Estimated by a model fitted to DFT

[ML-estimated HSE06 hybrid DFT] monoclinic HfO2 (space group P21/c), Ti on Hf's site next to interstitial vanadium (V, which isn't a vacancy): association energy for neutral defects (energy released on pairing) = 1.2 eV
[estimated HSE06 hybrid DFT] α-quartz SiO2 (space group P3221), interstitial F next to interstitial N: association energy for neutral defects (energy released on pairing) = 3.17 eV
[ML-r2SCAN meta-GGA] ZrO2 (space group P42/nmc), Sb migration by the interstitial mechanism, tetragonal, charge +3: migration barrier = 2.05 eV
[ML-HSE06 hybrid DFT] ZnO (zinc monoxide), fluorine–lithium defect pair (Fᵢ–Liᵢ): association energy for n-type limit, EF = Ec (energy released on pairing) = 0.84 eV
[ML-HSE06 hybrid DFT] C (carbon) (space group No. 227), aluminum–platinum defect pair (Al_C–Pt_C): association energy for Al_C′ + Pt_C′′ -> (Al_C–Pt_C)′′′ (energy released on pairing) = -0.81 eV
[ML-estimated HSE06 hybrid DFT] Ge (germanium), antimony–chlorine defect pair (Sb_Ge–Clᵢ) (remark: shallow levels aren't counted): (2+/1+) CTL above the VBM = 0.33 eV
[estimated HSE06 hybrid DFT] 4H-carborundum, beryllium–fluorine defect pair (Be_C–F_C): association energy for Be_C′ + F_C••• -> (Be_C–F_C)•• (energy released on pairing) = 2.09 eV
[ML-estimated r2SCAN meta-GGA] Pt (platinum), hydrogen interstitial migration: migration barrier = 0.58 eV
[surrogate HSE06 hybrid DFT] α-aluminium oxide, iron–hydrogen defect pair (Fe_Al–Hᵢ) (remark: shallow levels aren't counted): (2+/1+) CTL above the VBM = 0.7 eV
[estimated HSE06 hybrid DFT] GaAs (gallium monoarsenide), fluorine–germanium defect pair (F_As–Ge_Ga) (remark: shallow levels aren't counted): (3+/1+) CTL above the VBM = 0.13 eV
[ML-predicted HSE06 hybrid DFT] InGaZnO₄ (indium gallium zinc oxide) (space group No. 10), potassium–tantalum defect pair (K_Ga–Ta_In), ordered mixed crystal (remark: shallow levels aren't counted): (1+/0) CTL above the VBM = 0.77 eV
[surrogate HSE06 hybrid DFT] monoclinic gallia, scandium–gallium defect pair (Sc_Ga–Gaᵢ) (remark: shallow levels aren't counted): (3+/1+) CTL below the CBM = 0.54 eV
[estimated HSE06 hybrid DFT] GaN (gallium mononitride), gallium–phosphorus defect pair (Ga_N–P_N): association energy for EF = Ev + Eg/2 (energy released on pairing) = 0.71 eV
[estimated HSE06 hybrid DFT] AlN (aluminium nitride), manganese–oxygen defect pair (Mn_Al–Oᵢ) (remark: shallow levels aren't counted): (2-/3-) CTL above the VBM = 4.11 eV
[estimated HSE06 hybrid DFT] HfZrO₄ (hafnium zirconate) (space group No. 7), beryllium–lanthanum defect pair (Be_Zr–La_Hf), ordered mixed crystal: association energy for Be_Zr× + La_Hf′ -> (Be_Zr–La_Hf)′ (energy released on pairing) = 1.44 eV
[ML-HSE06 hybrid DFT] Si (elemental silicon), germanium–platinum defect pair (Ge_Si–Pt_Si): association energy for neutral defects (energy released on pairing) = 0.1 eV
[ML-HSE06 hybrid DFT] β-Si3N4 (space group P63/m), Ge on Si's site next to Lu on Si's site: association energy for Ge_Si× + Lu_Si′ -> (Ge_Si–Lu_Si)′ (energy released on pairing) = -0.06 eV
[surrogate r2SCAN meta-GGA] rhombohedral lanthanum aluminum oxide, hydrogen interstitial migration, charge state +1: migration barrier = 0.49 eV
[ML-HSE06 hybrid DFT] c-indium sesquioxide, rhenium–chlorine defect pair (Re_In–Clᵢ): association energy for Re_In•• + Clᵢ• -> (Re_In–Clᵢ)••• (energy released on pairing) = -0.46 eV
[ML-HSE06 hybrid DFT] AlAs (aluminium arsenide), calcium–lithium defect pair (Ca_Al–Li_Al) (remark: shallow levels aren't counted): (1-/2-) CTL above the VBM = 0.75 eV
[ML-predicted r2SCAN meta-GGA] α-quartz germanium oxide, diffusion of the Te_O-V_O complex, charge state 0: migration barrier = 3.59 eV
[ML-HSE06 hybrid DFT] molybdenite (molybdenum(IV) sulfide) (space group No. 194), hydrogen–sulfur defect pair (Hᵢ–Sᵢ): association energy for Hᵢ• + Sᵢ× -> (Hᵢ–Sᵢ)• (energy released on pairing) = 0.83 eV
[ML-predicted HSE06 hybrid DFT] rutile tin(IV) oxide (space group No. 136), carbon–vacancy defect pair (C_O–V_Sn) (remark: shallow levels aren't counted): (5+/4+) CTL above the VBM = 0.57 eV